# ML estimates for materials that may not exist (not simulated directly)

ML-DFT-r2SCAN gives KLi2BP2O8 (P-1) a max. polar LO freq. of 1289 cm^-1. ML-DFT-r2SCAN predicts that Ca2YSbO6 (P21/c) has a max. polar LO freq. of 721 cm^-1.